Predictions of a model fitted to DFT.

We ran ML-r2SCAN on Li2NiP2O7 in C2/c and found that its hole DOS mass mdh is 8 m0. We ran ML-r²SCAN+rVV10 on La2O3 in Pbcn and found that its hole DOS mass mdh is 6 m0. We ran ML-r²SCAN+rVV10 on Na5CsI6 in C2/m and found that its hole DOS mass mdh is 3.5 m0. We ran ML-r2SCAN on CaLa2PtO6 in C2/c and found that its hole DOS mass mdh is 4 m0. We ran ML-r²SCAN+rVV10 on K2Rb6Lu3AgBr12Cl6 in C2/m and found that its hole DOS mass mdh is 7 m0. When Cr3WSb2(PO4)6 in P1 is calculated with ML-r²SCAN+U, the hole DOS mass mdh is 10 m0. When TlFrS3 in Cmc2_1 is calculated with ML-r²SCAN+rVV10, the hole DOS mass mdh is 2.6 m0. We ran ML-r²SCAN+rVV10 on KYMgCl6 in P-31c and found that its hole DOS mass mdh is 14 m0. We ran ML-r2SCAN on Y11Ta3O24 in P1 and found that its hole DOS mass mdh is 8 m0. When BaBiTaO6 in P-31c is calculated with ML-r²SCAN+U, the hole DOS mass mdh is 9 m0. We ran ML-r2SCAN on Ba2PaPuO8 in Cmmm and found that its hole DOS mass mdh is 3.4 m0. When EuAl12O19 in P63mc is calculated with ML-r2SCAN, the hole DOS mass mdh is 24 m0. We ran ML-r2SCAN on BiSbS3 in Pnma and found that its hole DOS mass mdh is 3.0 m0. We ran ML-r²SCAN+U on SrLi2Mn2F9 in P312 and found that its hole DOS mass mdh is 15 m0. When Ag3NiF6 in P21/c is calculated with ML-r²SCAN+U, the hole DOS mass mdh is 7 m0. When MnTi2O6 in Fddd is calculated with ML-r²SCAN+U, the hole DOS mass mdh is 2.8 m0. When K2MgRuH6 in P-3m1 is calculated with ML-r2SCAN, the hole DOS mass mdh is 35 m0. We ran ML-r²SCAN+rVV10 on Ca3MnNpS6 in R-3c and found that its hole DOS mass mdh is 5 m0. We ran ML-r2SCAN on Ba2YBiO6 in I4/m and found that its hole DOS mass mdh is 8 m0. We ran ML-r2SCAN on Rb2AuO2 in I4/mmm and found that its hole DOS mass mdh is 9 m0. We ran ML-r²SCAN+U on V3(O2)F13 in Pnma and found that its hole DOS mass mdh is 19 m0. We ran ML-r2SCAN on BiCaF5 in C2/c and found that its hole DOS mass mdh is 3.6 m0. We ran ML-r²SCAN+U+rVV10 on Tl3CrBr6 in P2_1/c and found that its hole DOS mass mdh is 1.7 m0. When Sr10(AsO4)6Se in P-3 is calculated with ML-r2SCAN, the hole DOS mass mdh is 18 m0.